# Surrogate-model predictions (not calculations)

Task: estimate the ML-r2SCAN meta-GGA result for LuTi2O5F (I4/m).
Answer: G-modulus 59 GPa

Q: What does ML-r2SCAN meta-GGA give for Mg4NiPt3 (R-3m, No. 166)?
A: The G-modulus is 45 GPa.

Q: What does ML-r2SCAN meta-GGA give for PrSiS3 (P21/c, No. 14)?
A: The G-modulus is 25 GPa.

Q: What does ML-r2SCAN meta-GGA give for GeSi5 (I-4m2, No. 119)?
A: The G-modulus is 66 GPa.

Task: estimate the ML-r2SCAN+rVV10 result for Ge10H6CaCl4O4 (I41/amd, No. 141).
Answer: G-modulus 12 GPa

Task: estimate the ML-r2SCAN meta-GGA result for Sc4Ni2PtGa (R-3m, No. 166).
Answer: G-modulus 48 GPa

Q: What does ML-r2SCAN+U give for CdZnMn2F8 (P-3m1, No. 164)?
A: The G-modulus is 25 GPa.

Q: What does ML-r2SCAN meta-GGA give for Sr2Pt4GaSn3 (Amm2, No. 38)?
A: The G-modulus is 23 GPa.